compound & symmetry & system & functional & formation energy E_f [eV] \\
\hline
Nb2LiSe7 & C2/m & neutral Li vacancy, Li-rich & ML-r2SCAN+rVV10 & 2.4 \\
LuYO3 & R3c & neutral O vacancy (V_O), O-rich & ML-r2SCAN & 7.2 \\
CaVTeO6 & P-31c & neutral O vacancy (Vac_O), O-rich & ML-r2SCAN & 2.7 \\
HfScGa4 & I41/a & neutral Ga vacancy (V_Ga), Ga-rich & ML-r2SCAN & 1.2 \\